Surrogate-model predictions (not simulated directly).

Al4P2Cl3Br3 in I-4, Te on Cl's site
functional: ML-r2SCAN, against HSE06's band edges
deepest defect level measured from the nearest band edge: 1.68 eV

Al3Au2Pb in Cmmm
functional: ML-DFT-r2SCAN
cohesion energy calculated with SO coupling: 3.46 eV per atom

InMoO$_3$ in R32
functional: ML-r2SCAN+U
predicted rate of change of the minimum vertical gap with the natural logarithm of volume: -2.87 eV

Ni$_3$PdSe$_6$ in R3
functional: ML-r2SCAN+rVV10
Fermi-level density of states g(E$_F$) in the presence of SOC: 0.475 per eV per atom

HoPdSi$_2$ in Cmcm
functional: ML-DFT-r2SCAN
longitudinal sound velocity: 5.09 km/s

ordered CaZnSe$_{1.5}$S$_{0.5}$ in Pmn2$_1$
functional: ML-DFT-r2SCAN
maximum e$_{33}$ over all directions: 0.50 C/m2

Y8MnIr2Os3S4 in P-6m2
functional: ML-DFT-r2SCAN
Young's modulus (Y): 135 GPa

GaCo$_2$Ni$_3$BiP$_2$ in Cmcm
functional: ML-DFT-r2SCAN
interband contribution to ε$_2$ at 0.75 eV: 42.7

Pt$_8$Ge in I4/mmm
functional: ML-DFT-r2SCAN
inverse volume compressibility: 252 GPa

Cu$_7$Se$_2$ in P2$_1$/c
functional: ML-DFT-r2SCAN
longitudinal sound velocity: 3.94 km/s

ordered Mg$_{0.4}$Cd$_{0.6}$Se in I$\bar{4}$m2, Co-for-Mg substitution (Co$_\text{Mg}$), in the growth that favours it most
functional: ML-r2SCAN+rVV10 with HSE06 band edges
remark: further charges may be stable
formation energy at the VBM for charge state +2: 0.54 eV

CaAlON in Pca2$_1$
functional: ML-DFT-r2SCAN
Young's modulus (Y): 170 GPa